Ba3O2Cl [P-3m1]
functional: ML-r²SCAN
remark: without LO-TO splitting
highest-frequency Γ mode without LO–TO splitting: 315 cm⁻¹

Y₂CuAuS₄ [I4/mmm, No. 139]
functional: ML-r²SCAN
remark: without LO-TO splitting
highest-frequency Γ mode without LO–TO splitting: 340 cm⁻¹

Mg2ScOsO6 [P1]
functional: ML-r2SCAN+U
remark: without LO-TO splitting
highest-frequency Γ mode without LO–TO splitting: 754 cm⁻¹

Mn5Sb3As2F5 [P3m1]
functional: ML-r²SCAN
remark: without LO-TO splitting
highest-frequency Γ mode without LO–TO splitting: 344 cm⁻¹

CaFeZrNbO₇ [Cc, No. 9]
functional: ML-r2SCAN+U
remark: without LO-TO splitting
highest-frequency Γ mode without LO–TO splitting: 812 cm⁻¹

RbMo₃Br₃Cl₄ [P-31c, No. 163]
functional: ML-r2SCAN+U+rVV10
remark: without LO-TO splitting
highest-frequency Γ mode without LO–TO splitting: 349 cm⁻¹

CaFe₄B₄ [P4₂/n, No. 86]
functional: ML-r²SCAN
remark: without LO-TO splitting
highest-frequency Γ mode without LO–TO splitting: 800 cm⁻¹

CsLaO2 [R-3m]
functional: ML-r²SCAN
remark: without LO-TO splitting
highest-frequency Γ mode without LO–TO splitting: 414 cm⁻¹

EuBN2 [R-3c]
functional: ML-r²SCAN
remark: without LO-TO splitting
highest-frequency Γ mode without LO–TO splitting: 1458 cm⁻¹

Ba₃As₂P [P-62m, No. 189]
functional: ML-r2SCAN+rVV10
remark: without LO-TO splitting
highest-frequency Γ mode without LO–TO splitting: 379 cm⁻¹

palladium monocarbide [P-6m2, No. 187]
functional: ML-r²SCAN
remark: without LO-TO splitting
highest-frequency Γ mode without LO–TO splitting: 831 cm⁻¹

LaCu₂O₄ [I4₁/a, No. 88]
functional: ML-r²SCAN
remark: without LO-TO splitting
highest-frequency Γ mode without LO–TO splitting: 618 cm⁻¹

Lu₃Si₃O₁₀F [P2₁/c, No. 14]
functional: ML-r²SCAN
remark: without LO-TO splitting
highest-frequency Γ mode without LO–TO splitting: 1105 cm⁻¹

Li₂CdO₂ [P-3m1, No. 164]
functional: ML-r²SCAN
remark: without LO-TO splitting
highest-frequency Γ mode without LO–TO splitting: 532 cm⁻¹

B8H4MnO4 [P2/c]
functional: ML-r2SCAN+rVV10
remark: without LO-TO splitting
highest-frequency Γ mode without LO–TO splitting: 2803 cm⁻¹

HfTi₂Se₆ [P-31m, No. 162]
functional: ML-r2SCAN+rVV10
remark: without LO-TO splitting
highest-frequency Γ mode without LO–TO splitting: 288 cm⁻¹

RhGa₂ [P4/mmm, No. 123]
functional: ML-r²SCAN
remark: without LO-TO splitting
highest-frequency Γ mode without LO–TO splitting: 252 cm⁻¹

Cu2ZnSnTe2O2 [C2]
functional: ML-r²SCAN
remark: without LO-TO splitting
highest-frequency Γ mode without LO–TO splitting: 487 cm⁻¹

strontium manganite [C222₁, No. 20]
functional: ML-r2SCAN+U
remark: without LO-TO splitting
highest-frequency Γ mode without LO–TO splitting: 779 cm⁻¹

Ti3SeO8 [P2/c]
functional: ML-HSE
remark: without LO-TO splitting
highest-frequency Γ mode without LO–TO splitting: 892 cm⁻¹

BaAg₂O₂ [Cmcm, No. 63]
functional: ML-r²SCAN
remark: without LO-TO splitting
highest-frequency Γ mode without LO–TO splitting: 507 cm⁻¹

Cr3S [P42/nbc]
functional: ML-r²SCAN
remark: without LO-TO splitting
highest-frequency Γ mode without LO–TO splitting: 359 cm⁻¹

LiSrCl₃ [R3c, No. 161]
functional: ML-r²SCAN
remark: without LO-TO splitting
highest-frequency Γ mode without LO–TO splitting: 314 cm⁻¹

Rb₄SrBr₆ [R-3c, No. 167]
functional: ML-r2SCAN+rVV10
remark: without LO-TO splitting
highest-frequency Γ mode without LO–TO splitting: 155 cm⁻¹